These calculated values have been blurred a little, so none is exact

crystal & symmetry & system & functional & remark & result \\
\hline
GaN & P63mc & Br interstitial [+1], wurtzite & approximate r2SCAN & In r2SCAN a form with the displaced host atom further from the guest, or the host further rearranged, lies up to 0.2 eV below the lowest compact form & diffusion barrier (within the (0 0 1) plane) 1.5 eV \\
diamond cubic Si & Fd-3m & first-neighbour pair formed by a single Ga atom replacing Si and Te at a site normally held by Si & approximate HSE06 & - & binding energy (positive if they attract) (Ga_Si(-1) + Te_Si(+2) → Ga_Si–Te_Si(+1)) 1.42 eV \\
o-HfO2 & Pca21 & Sr at a site normally held by Hf and the V_O defect side by side & approximate HSE06 & - & energy released by the reaction Sr_Hf(-2) + v_O(0) → Sr_Hf–v_O(-2) 0.28 eV \\